Machine-learning estimates, not calculations

## CuScO<sub>2</sub>(10-10)/WS<sub>2</sub>(0001) junction
ML-r²SCAN+rVV10 results
work of separation (WoS): 0.29 J m-2

## fcc Co(100)/HfN(100) junction
ML-r²SCAN+rVV10 results
work of separation (WoS): 3.02 J m-2

## Mo<sub>2</sub>C(111)/RuSb<sub>2</sub>(010) junction
ML-r²SCAN+rVV10 results
remark: this method failed a lab check: work of separation
work of separation (WoS): 2.86 J m-2

## cubic CdS(100)/SnF<sub>3</sub>(100) junction
ML-r²SCAN+rVV10 results
work of separation (WoS): 0.6 J m-2

## Nb<sub>3</sub>Si<sub>2</sub>(111)/BeSiN<sub>2</sub>(100) junction
ML-r²SCAN+rVV10 results
remark: this method failed a lab check: work of separation
work of separation (WoS): 3.08 J m-2

## P4/mmm TaRu(101) on Pnnm CuSe2(010)
ML-r²SCAN+rVV10 results
work of separation (WoS): 2.99 J m-2

## Co<sub>2</sub>MnGa(100)/CaHI(001) junction
ML-r²SCAN+rVV10 results
remark: this method failed a lab check: work of separation
work of separation (WoS): 0.61 J m-2

## Pt<sub>2</sub>Si(101)/ZrSi<sub>2</sub>(021) junction
ML-r²SCAN+rVV10 results
work of separation (WoS): 2.49 J m-2

## VRh<sub>3</sub>(111)/Bi<sub>2</sub>Te<sub>3</sub>(0001) junction
ML-r²SCAN+rVV10 results
remark: this method failed a lab check: work of separation
work of separation (WoS): 1.37 J m-2

## Cu(100)/Ag<sub>2</sub>BaS<sub>2</sub>(10-11) junction
ML-r²SCAN+rVV10 results
remark: this method failed a lab check: work of separation
work of separation (WoS): 1.21 J m-2

## Fm-3m Au(100) on Ibam SiS2(010)
ML-r²SCAN+rVV10 results
remark: this method failed a lab check: work of separation
work of separation (WoS): 0.35 J m-2

## P63/mmc MoSe2(0001) on Pnma Na2S5(110)
ML-r²SCAN+rVV10 results
work of separation (WoS): 0.2 J m-2

## Pt(111)/ZrH<sub>2</sub>(112) junction
ML-r²SCAN+rVV10 results
work of separation (WoS): 3.84 J m-2

## CuAl<sub>2</sub>(101)/NiAl(110) junction
ML-r²SCAN+rVV10 results
work of separation (WoS): 2.9 J m-2

## CoGe(001)/RbF(100) junction
ML-r²SCAN+rVV10 results
remark: this method failed a lab check: work of separation
work of separation (WoS): 0.73 J m-2

## CuPd(110) on N-ended TaN(0001) (tungsten carbide structure)
ML-r²SCAN+rVV10 results
remark: this method has passed no lab check, and failed one on pairs that react
interfacial cleavage energy: 2.56 J m-2

## Ni<sub>2</sub>B(101)/Pd(001) interface
ML-r²SCAN+rVV10 results
remark: this method has passed no lab check, and failed one on pairs that react
interfacial cleavage energy: 3.94 J m-2

## LiGa(111)/VIr<sub>3</sub>(110) junction
ML-r²SCAN+rVV10 results
work of separation (WoS): 3.7 J m-2

## Co<sub>2</sub>FeAl(111)/Zr<sub>5</sub>Si<sub>3</sub>(0001) junction
ML-r²SCAN+rVV10 results
work of separation (WoS): 4.19 J m-2

## BaCu<sub>4</sub>S<sub>3</sub>(011)/Ga<sub>2</sub>AsP(100) [zincblende (110)] junction
ML-r²SCAN+rVV10 results
work of separation (WoS): 1.07 J m-2

## V<sub>2</sub>C(110)/RbBr(100) junction
ML-r²SCAN+rVV10 results
remark: this method failed a lab check: work of separation
work of separation (WoS): 0.69 J m-2

## MgAu(100)/NaO(10-10) junction
ML-r²SCAN+rVV10 results
remark: this method failed a lab check: work of separation
work of separation (WoS): 2.01 J m-2

## HgIn(01-12)/AgInS<sub>2</sub>(101) junction
ML-r²SCAN+rVV10 results
remark: this method failed a lab check: work of separation
work of separation (WoS): 0.83 J m-2

## P213 CoSi(100) on Pna21 ZnCl2(010)
ML-r²SCAN+rVV10 results
remark: this method failed a lab check: work of separation
work of separation (WoS): 0.99 J m-2

## Ni<sub>2</sub>B(101)/Li(110) interface
ML-r²SCAN+rVV10 results
remark: this method has passed no lab check, and failed one on pairs that react
interfacial cleavage energy: 2.72 J m-2

## ZnGa<sub>2</sub>O<sub>4</sub>(100)/CaMg<sub>2</sub>N<sub>2</sub>(0001) junction
ML-r²SCAN+rVV10 results
work of separation (WoS): 1.69 J m-2

## C2/m Nb6C5(110) on R-3m Pt3Te4(0001)
ML-r²SCAN+rVV10 results
work of separation (WoS): 1.74 J m-2

## Bi<sub>2</sub>Se<sub>3</sub>(0001)/SnF<sub>3</sub>(111) junction
ML-r²SCAN+rVV10 results
work of separation (WoS): 0.16 J m-2

## bcc W(100)/OsSb<sub>2</sub>(010) junction
ML-r²SCAN+rVV10 results
remark: this method failed a lab check: work of separation
work of separation (WoS): 3.35 J m-2

## ScPt<sub>3</sub>(111)/Er(0001) junction
ML-r²SCAN+rVV10 results
work of separation (WoS): 4.18 J m-2

## R-3m NaLuS2(0001) on R-3m GeSb2Te4(0001)
ML-r²SCAN+rVV10 results
work of separation (WoS): 0.4 J m-2

## P63/mmc Be(0001) on P63/mmc MoTe2(0001)
ML-r²SCAN+rVV10 results
remark: this method failed a lab check: work of separation
work of separation (WoS): 0.41 J m-2